Rough figures, taken from calculations and perturbed at random

hexagonal GaN, V_Ga vacancy beside Fe in place of one Ga atom
functional: approximate HSE06
association energy for Fe_Ga(0) + v_Ga(-1) → Fe_Ga–v_Ga(-1): 0.24 eV

m-HfO2, vacancy on the O site beside Zr substituting for Hf
functional: approximate HSE06
complex binding energy for total charge +2: 0.1 eV

wurtzite AlN (P63mc), complex of Mg at a site normally held by Al and Si on the Al sublattice at nearest-neighbour separation
functional: approximate HSE06
complex binding energy, Mg_Al(-1) + Si_Al(+1) → Mg_Al–Si_Al(0): 0.85 eV

Hf0.5Zr0.5O2 in hafnia's polar orthorhombic form, with Hf and Zr in alternate (001) planes, Si substituting for Hf paired with substitutional Sr on the Hf sublattice
functional: approximate HSE06
remark: the host may rearrange around Si_Hf–Sr_Hf(0)
binding energy in the neutral charge state: 1.81 eV

β-Ga2O3, complex of a Si atom occupying a Ga site and a V_Ga vacancy
functional: approximate HSE06
remark: Si_Ga–v_Ga can rearrange into a lower defect; v_Ga can rearrange into a lower defect
fixed-charge binding energy for Si_Ga(+1) + v_Ga(-3) → Si_Ga–v_Ga(-2): 1.27 eV

cubic GaAs, C on As's site next to a vacancy of As
functional: approximate HSE06
remark: v_As can rearrange into a lower defect
binding energy (positive if they attract) (between neutral defects): 1.78 eV

baddeleyite (ZrO2), Ca_Zr-N_O pair
functional: approximate HSE06
defect-pair binding energy for Ca_Zr(-2) + N_O(+4) → Ca_Zr–N_O(+2): 2.96 eV

c-Si, Te on Si's site next to interstitial F
functional: approximate HSE06
binding energy with pair and constituents neutral: 1.85 eV